Estimated by a model fitted to DFT

[ML-HSE06] fluorite CeO2, Ga on Ce's site next to interstitial N: binding energy (positive if they attract) (Ga_Ce(-1) + N_i(+3) → Ga_Ce–N_i(+2)) = 2.02 eV
[surrogate HSE06] alpha-Al2O3 in R-3c, Nb on Al's site next to interstitial Mn: binding energy (attraction positive) for Nb_Al(+2) + Mn_i(+3) → Nb_Al–Mn_i(+5) = -1.85 eV
[estimated HSE06] α-SnO in P4/nmm, In on Sn's site next to interstitial vanadium (V, which isn't a vacancy): binding energy (positive if they attract) (Fermi level at mid-gap) = 0.94 eV
[ML-predicted HSE06] β-Si3N4, nearest-neighbour pair of one C atom in place of a host N atom and a single C atom replacing N: binding energy (positive if they attract) (C_N(0) + C_N(+1) → C_N–C_N(+1)) = 0.71 eV
[surrogate HSE06] C in Fd-3m, H at an interstitial site adjacent to the Co interstitial: binding energy (positive if they attract) (Co_i(+1) + H_i(0) → Co_i–H_i(+1)) = 0.78 eV
[ML-estimated HSE06] wurtzite GaN, lithium atom occupying a gallium site next to nickel on the gallium site: binding energy (positive if they attract) (Li_Ga(-1) + Ni_Ga(-1) → Li_Ga–Ni_Ga(-2)) = 0.1 eV
[ML-HSE06] 4H-SiC in P63mc, tin on the silicon site next to interstitial iron: E_B (neutral) = 0.07 eV
[surrogate HSE06] silicon, Na_i defect in the first coordination shell of the Cu interstitial: binding energy of the +2 complex = -0.23 eV
[ML-HSE06] h-BN in P63/mmc, As at a site normally held by N and C at a site normally held by B side by side: binding energy for all-neutral constituents = 1.47 eV
[surrogate HSE06] monoclinic HfO2, Re_Hf-V_O complex: charge-neutral pair binding energy = 0.93 eV
[estimated HSE06] CaF2 in Fm-3m, complex of molybdenum at a calcium site and a lithium interstitial: binding energy in the neutral charge state = 1.86 eV
[ML-HSE06] wurtzite AlN, C_N-Mn_Al complex: binding energy when E_F lies at the conduction band's bottom = -0.81 eV
[ML-HSE06] zinc-blende GaP, nearest-neighbor pair of Te in place of one P atom and Al on the Ga site: complex binding energy with E_F at mid-gap = 0.01 eV
[ML-estimated HSE06] zinc-blende GaAs, Cl interstitial adjacent to the Sn_Ga substitutional defect: binding energy (positive if they attract) (Sn_Ga(+1) + Cl_i(+1) → Sn_Ga–Cl_i(+2)) = -0.31 eV
[surrogate HSE06] β-Ga2O3, nearest-neighbour configuration of the Nb-on-Ga substitution and Hf occupying one Ga site: binding energy (attraction positive) for Hf_Ga(+1) + Nb_Ga(+2) → Hf_Ga–Nb_Ga(+3) = -0.61 eV
[estimated HSE06] rhombohedral LaAlO3 in R-3c, F_O-Co_i pair: binding energy for F_O(+1) + Co_i(0) → F_O–Co_i(+1) = 0.19 eV
[estimated HSE06] Hf0.5Zr0.5O2 in hafnia's polar orthorhombic form, with Hf and Zr in alternate (001) planes, Cd in place of one Hf atom next to Li replacing a Hf atom: pair binding energy for a Fermi level at mid-gap = -0.7 eV
[ML-estimated HSE06] bixbyite Sc2O3, complex of Al on the Sc site and a Na_i interstitial: binding energy (positive if they attract) (Al_Sc(+1) + Na_i(+1) → Al_Sc–Na_i(+2)) = 0.23 eV
[estimated HSE06] 2H-WS2 in P63/mmc, Sr-on-W substitution in the first coordination shell of a single Se atom replacing S: pair binding energy (Se_S(0) + Sr_W(0) → Se_S–Sr_W(0)) = 0.21 eV
[surrogate HSE06] monoclinic ZrO2 in P21/c, nearest-neighbour pair of Cd substituting for Zr and interstitial Ni: equilibrium binding energy at the host's own trapped hole's level = 0.34 eV
[ML-estimated HSE06] cubic ZnTe, Zn monovacancy paired with the Ge-on-Zn substitution at nearest-neighbour distance: binding energy of the -2 complex = 0.12 eV
[ML-predicted HSE06] wurtzite BeO, As on O's site next to interstitial F: complex binding energy for total charge 0 = 2.69 eV
[surrogate HSE06] hafnon, HfSiO4, Mg in place of one Hf atom next to Y on the Hf site: pair binding energy at total charge -1 = 0.26 eV
[ML-predicted HSE06] c-In2O3, Ga_In substitutional defect immediately neighbouring a vacancy on the O sublattice: fixed-charge binding energy (q = +2) = 0.49 eV
[ML-HSE06] alpha-quartz SiO2, K_i-K_i pair: binding energy for all-neutral constituents = 3.9 eV
[ML-predicted HSE06] zinc-blende AlAs, one Sn atom in place of a host Al atom next to substitutional Ga on the Al site: binding energy evaluated at the valence band's top = 0.02 eV
[estimated HSE06] anatase (TiO2), P on Ti's site next to a vacancy of Ti: association energy for P_Ti(+1) + v_Ti(-4) → P_Ti–v_Ti(-3) = 0.91 eV
[ML-estimated HSE06] zinc-blende SiGe, Se on the Si site paired with a Ni interstitial, an ordered alloy: equilibrium binding energy at the conduction band's bottom = 0.3 eV
[surrogate HSE06] rutile SnO2, single N atom replacing O and the Cl_O substitutional defect on neighbouring sites: neutral complex dissociation energy = 1.14 eV
[ML-estimated HSE06] In0.5Ga0.5As, with In and Ga in alternate (001) planes (the real alloy is mostly random), substitutional carbon on the arsenic sublattice next to magnesium replacing a gallium atom: E_B (neutral) = 0.04 eV
[estimated HSE06] rutile GeO2 in P42/mnm, single B atom replacing Ge and Nb on the Ge sublattice on neighbouring sites: binding energy (positive if they attract) (Fermi level at the conduction band's bottom) = 0.69 eV
[ML-HSE06] bixbyite Y2O3, As_O-Nb_Y complex: pair binding energy (As_O(+3) + Nb_Y(+2) → As_O–Nb_Y(+5)) = -0.63 eV